Properties predicted by machine learning for known or invented materials

| Formula | Theory | Remark | Mass density [g cm⁻³] |
|---|---|---|---|
| amorphous GeAsTeS (atomic ratio Ge:As:Te:S = 32:30:29:9) | ML-r2SCAN+rVV10 | a learned potential made the glass | 5.0 |